cubic Li2S(111)/pyrochlore La2Zr2O7(110) heterojunction by ML-r2SCAN+rVV10 with HSE06 band edges => valence offset (film less substrate) 1.6 eV
Pnma CaSnO3(001) on Pnma Ca3AsN(001), fit 2 by ML-r2SCAN+rVV10 with HSE06 band edges => valence offset (film less substrate) -3.8 eV
cubic MgS(100)/cubic GaSb(110) heterojunction by ML-r2SCAN+rVV10 with HSE06 band edges => valence offset (film less substrate) -1.5 eV
Pnma Sb2Se3(100) on C2/c ZnSiO3(100) by ML-r2SCAN+rVV10 with HSE06 band edges => valence offset (film less substrate) 1.9 eV
orthorhombic CaZrO3(010)/ScP(100) (Fm-3m) heterojunction by ML-r2SCAN+rVV10 with HSE06 band edges => valence offset (film less substrate) -3.5 eV
rhombohedral CaPtF6(01-12)/cuprite Cu2O(111) heterojunction by ML-r2SCAN+rVV10 with HSE06 band edges => valence offset (film less substrate) -3.0 eV
tetragonal AgInSe2(110)/orthorhombic LiC(101) heterojunction by ML-r2SCAN+rVV10 with HSE06 band edges => valence offset (film less substrate) 2.3 eV
X1-La2SiO5(10-1)/orthorhombic Zn2SnO4(010) [spinel (110)] heterojunction, coincidence cell 2 by ML-r2SCAN+rVV10 with HSE06 band edges => valence offset (film less substrate) -0.5 eV
trirutile MgSb2O6(100)/cubic CsPbF3(100) heterojunction by ML-r2SCAN+rVV10 with HSE06 band edges => valence offset (film less substrate) -2.8 eV
antifluorite K2Te(111)/cubic BeSe(110) heterojunction by ML-r2SCAN+rVV10 with HSE06 band edges => valence offset (film less substrate) 2.3 eV
orthorhombic AlO2H(100)/cubic BeS(110) heterojunction, coincidence cell 2 by ML-r2SCAN+rVV10 with HSE06 band edges => valence offset (film less substrate) -1.7 eV
cubic SiGe(110)/rhombohedral RbNdO2(10-14) heterojunction by ML-r2SCAN+rVV10 with HSE06 band edges (remark: 4f levels left out) => valence offset (film less substrate) 2.1 eV
monoclinic Gd3BiO3(100)/orthorhombic CaH2(011) heterojunction, coincidence cell 2 by ML-r2SCAN+rVV10 with HSE06 band edges (remark: 4f levels left out) => valence offset (film less substrate) 3.5 eV
tetragonal K2MgH4(001)/rhombohedral CaCN2(01-12) heterojunction by ML-r2SCAN+rVV10 with HSE06 band edges => valence offset (film less substrate) 0.5 eV
zircon-type GdVO4(110)/TiO2(101) (P4_2/mnm) heterojunction by ML-r2SCAN+rVV10 with HSE06 band edges (remark: 4f levels left out) => valence offset (film less substrate) -1.2 eV
Fm-3m NaF(100) on Pnma MoO3(100) by ML-r2SCAN+rVV10 with HSE06 band edges => valence offset (film less substrate) 1.1 eV